Machine-learning estimates for real and hypothetical materials:

At the ML-r2SCAN with HSE06 band edges level, Lu5Si3 on Si(110), with segregated Bi (remark: this method failed a lab check) shows a Schottky barrier height for electrons of 0.30 eV.